Compound, Space group, Theory, Interband ε_2 at 2 eV
Ag4Au3Hf, "Immm, no. 71", ML-r2SCAN meta-GGA, 17
La4SiSeTe2, "P2/m, no. 10", ML-r²SCAN+rVV10, 5.7
Ba2Pt3Zn4Al, "P-4m2, no. 115", ML-r2SCAN meta-GGA, 15
Zr3IrAs2, "Pnma, no. 62", ML-r2SCAN meta-GGA, 19
Ni3Ga2Si3, "R-3m, no. 166", ML-r2SCAN meta-GGA, 16
Ba2Ni3In6, "P4/mmm, no. 123", ML-r2SCAN meta-GGA, 15
InGd2Au4Si4, "F-43m, no. 216", ML-r2SCAN meta-GGA, 22
Y3Mg3Cu2Sn4Pt2, Pm, ML-r2SCAN meta-GGA, 18
Y2Pd2Ga3, "C2/m, no. 12", ML-r2SCAN meta-GGA, 16
IrGaBi4, "P2/m, no. 10", ML-r²SCAN+rVV10, 26
Ba2CaAg3As4, P-4m2, ML-r²SCAN+rVV10, 6.4
PuPd2, Fd-3m, ML-r2SCAN meta-GGA, 23